ML estimates for materials that may not exist (not calculations):

amorphous Ga0.6Si0.4O1.7 on InAs by ML-r²SCAN with hybrid band edges (remark: a learned potential made the glass; this method failed a lab check) → conduction-edge offset (barrier for electrons) 2.58 eV
Bi2Ca2Se5 in P-3m1, No. 164, Sn incorporated on the Bi sublattice by ML-DD-RSH-CAM (remark: further charges may be stable) → (-1/0) CTL above the VBM 0.75 eV
PtCs2TeO6 in P-3m1, No. 164 by ML-r2SCAN → r2SCAN electronic dielectric constant 3.48
NiTh2Pm in Cmcm, No. 63, neutral Ni monovacancy, Ni-rich growth conditions by ML-r2SCAN → E_form 1.44 eV
melt-quenched amorphous scandium-silicon-selenium (7 at.% Sc, 40 at.% Si and 53 at.% Se) by ML-r²SCAN+rVV10 (remark: a learned potential made the glass) → mass per unit volume 3.27 g cm⁻³
Ir2HfSc in Fm-3m, No. 225 by ML-r2SCAN → plasma energy ħω_p 6.04 eV
ZrSiO4 in I41/a, No. 88, Ir incorporated on the Si sublattice, in the growth regime where the defect forms most readily by ML-r²SCAN with HSE06 band edges (remark: further charges may be stable) → midgap formation energy 1.94 eV
GaV2C in P63/mmc, No. 194, vanadium vacancy hopping, path: the easiest by ML-r²SCAN on a learned potential's paths → migration barrier 3.66 eV